crystal; symmetry; functional; predicted onset above band gap [eV]
monoclinic C14H12ClCoO11; P21, monoclinic; ML-r²SCAN+rVV10 shifted to the HSE06 gap; 0.062
monoclinic K4HICl2; P2/m, monoclinic; ML-r²SCAN+rVV10 shifted to the HSE06 gap; 0.171
Sr13Sc6F43; R3; ML-r²SCAN shifted to the HSE06 gap; 0.201
monoclinic CsY(CO3)2; C2/c, monoclinic; ML-r²SCAN shifted to the HSE06 gap; 0.681
CuAlCl4; P-42c; ML-r²SCAN shifted to the HSE06 gap + spin-orbit coupling; 0.285
tetragonal CaTh(AsO4)2; I-4, tetragonal; ML-r²SCAN shifted to the HSE06 gap; 0.182
orthorhombic Cs2LuOBr5; Cmcm, orthorhombic; ML-r²SCAN+rVV10 shifted to the HSE06 gap; 0.155
monoclinic InAsSe2S2; C2, monoclinic; ML-r²SCAN+rVV10 shifted to the HSE06 gap; 0.407
GdYCu2O4; P-3m1; ML-r²SCAN shifted to the HSE06 gap; 0.079
NiH2P2O7; C2/c; ML-r²SCAN shifted to the HSE06 gap; 0.100
triclinic BaAl2SiTe6; P1, triclinic; ML-r²SCAN shifted to the HSE06 gap; 0.355
orthorhombic Mg2MnGeO4; Pmn21, orthorhombic; ML-r²SCAN+U shifted to the HSE06 gap; 0.259
orthorhombic Mg2HgS3; Cmc21, orthorhombic; ML-r²SCAN shifted to the HSE06 gap; 0.060
Cs2RbRh3F12; R-3m; ML-r²SCAN shifted to the HSE06 gap; 0.098
Ga2TeSBrF; P21; ML-r²SCAN+rVV10 shifted to the HSE06 gap; 0.196
hexagonal Rb3Zr2I9; P63/mmc, hexagonal; ML-r²SCAN+rVV10 shifted to the HSE06 gap; 0.121